Estimates, from a fitted model

compound | ML-estimated band gap [electron-volts]
Dy3Ag3Te2Se12, 1.15
ZnIn2Se2.58S1.42, 2.18
Ga1.7B0.3Ru, 0.46
S3Br2O14, 3.93
Ag2SiSe2.2S0.8, 2.04
Mg2V0.05P0.95N3 (Cmc21), 4.28
MgZnCd0.6Hg1.4Te4 (I-4), 1.25
NiPb0.92Sr0.08O3, 1.46